Estimates, from a fitted model

For each compound: ML-estimated bulk modulus [gigapascals]; ML-estimated total thermal conductivity [W/mK]
GaIr2N (P63/mmc) = 257 20
Nb2BAs = 203 33
Ce2EuO4 = 103 2.4
ErTa6Se9 = 101 1.4
NaSc0.99Cr0.01SiO4 = 114 4.1
VCu4HgPt6 = 199 29
Be4Ge2O7(OH)2 = 78 7.3
Nb3P = 209 5.8
La0.96Nd0.04C2 = 76 19
Ir0.36Os0.64 = 383 79
Co2O = 163 19
K0.98Fe0.62Co0.38O2 (#166) = 83 4.0
Ag2NiInBr7 = 20.4 0.47
LaNbAl3 = 94 15
Si3As4 (#227) = 73 11
Rb2SeBr6 (#225) = 16.1 0.57
Al0.23Mn0.77 = 100 10
BaNiGe3 = 74 27
Al1.6In0.4Te3 = 26.8 1.0
Ca15Si6CN19 = 106 4.0
MnCl = 25.6 2.7
Fe2SiO5 = 162 7.5
Tl4Sb2O11 = 150 5.7
HN3 = 9.3 3.2